Estimates from a network trained on simulations for materials that may not exist (not calculations)

Formula; Space group; Method; Estimated energy gap [eV]
BiCuTiO4; P21, monoclinic; ML-r2SCAN+rVV10; 1.4
Y5In2Te2; Cmce, orthorhombic; ML-r2SCAN+rVV10; 0.0
C4H16N10O6S; R-3c, rhombohedral; ML-r2SCAN+rVV10; 5.0
Lu3AlN; P2/m; ML-r²SCAN; 0.0
Be4SnP4; F-43m, cubic; ML-r²SCAN; 0.4
In3Pd7; C2/m, monoclinic; ML-r²SCAN; 0.0
Ba2YTaSe6; R-3m, rhombohedral; ML-r2SCAN+rVV10; 0.1
Ni3Al2Bi5; C2/m; ML-r2SCAN+rVV10; 0.0